Estimated by a model fitted to DFT

According to surrogate HSE06, the (Al_Zn + Si_O) complex in InGaZnO4 [P2/m] (ordered alloy phase) has a binding energy (positive if they attract) (Al_Zn(+1) + Si_O(-1) → Al_Zn–Si_O(0)) of 0.58 eV.
At the ML-estimated HSE06 level, interstitial Co next to interstitial Cr in wurtzite GaN [P63mc] shows a binding energy (positive if they attract) (Fermi level at the conduction band's bottom) of 0.69 eV.
According to ML-HSE06, the (Al_Hf + Si_Zr) complex in ordered Hf0.5Zr0.5O2 [Pc] (ordered alloy phase) has a binding energy (positive if they attract) (between neutral defects) of 0.64 eV.
At the ML-estimated HSE06 level, the (Cu_i + O_i) complex in Si shows a binding energy (positive if they attract) (Cu_i(0) + O_i(0) → Cu_i–O_i(0)) of 0.24 eV.
At the ML-predicted HSE06 level, the (La_Al + Zn_Al) complex in θ-Al2O3 shows a binding energy (positive if they attract) (Fermi level at mid-gap) of 0.12 eV.
At the ML-estimated HSE06 level, In on C's site next to interstitial Na in C [Fd-3m] shows a binding energy (positive if they attract) (Fermi level at the conduction band's bottom) of 1.56 eV.
According to ML-estimated HSE06, the (Ti_Hf + Na_i) complex in monoclinic HfO2 [P21/c] has a binding energy (positive if they attract) (Fermi level at the host's own trapped hole's level) of 0.31 eV.
At the ML-estimated HSE06 level, a complex of Be substituting for Al and vanadium in an interstitial position in AlN shows a binding energy (positive if they attract) (Be_Al(-1) + vanadium_i(+3) → Be_Al–vanadium_i(+2)) of 2.89 eV.